A fitted model's guesses for possibly hypothetical materials (not first-principles results)

## monoclinic FeCuIr$_4$C$_4$ in C2/m, monoclinic
ML-r²SCAN results
minimum plasma frequency: 1.90 eV

## tetragonal Ba$_2$Rh$_3$IrSb$_4$ in P-4m2, tetragonal
ML-r²SCAN results
minimum plasma frequency: 1.85 eV

## monoclinic Ca$_3$Co$_2$Ga$_3$ in C2/m, monoclinic
ML-r²SCAN results
minimum plasma frequency: 1.99 eV

## rhombohedral NaLa$_3$Al$_6$Th$_4$Si$_6$O$_{10}$ in R3m, rhombohedral
ML-r²SCAN results
minimum plasma frequency: 0.04 eV

## orthorhombic Hf$_3$PSN in Pmmn, orthorhombic
ML-r²SCAN results
minimum plasma frequency: 2.49 eV

## La10Zn6In9F30 in P-62m
ML-r²SCAN results
minimum plasma frequency: 0.13 eV

## rhombohedral LaNi$_2$Pt in R-3m, rhombohedral
ML-r²SCAN results
minimum plasma frequency: 2.39 eV

## Ni2RuPd in P4/mmm
ML-r²SCAN results
minimum plasma frequency: 4.42 eV

## orthorhombic Ni$_{12}$TiGe$_3$ in Pmmm, orthorhombic
ML-r²SCAN results
minimum plasma frequency: 1.60 eV

## rhombohedral Sc$_4$Li$_2$PdZn in R-3m, rhombohedral
ML-r²SCAN results
minimum plasma frequency: 3.39 eV

## Mn2V3Co20Ag15 in Amm2
ML-r²SCAN results
minimum plasma frequency: 2.74 eV

## hexagonal SrRh$_2$Ge$_3$ in P6/mmm, hexagonal
ML-r²SCAN results
minimum plasma frequency: 3.35 eV